Estimated by a model fitted to DFT

compound; space group; system; theory; result
3C-SiC; #216; strontium substitutional on carbon next to the chromium interstitial; ML-estimated HSE; E_bind ((Sr_C–Cr_i)^{2+} from Sr_C^{+} + Cr_i^{+}, isolated defects minus complex) 1.85 eV
monoclinic HfO2; -; yttrium substitutional on hafnium next to a hafnium monovacancy; ML-predicted HSE; E_bind (Fermi level in the middle of the gap, isolated defects minus complex) -0.62 eV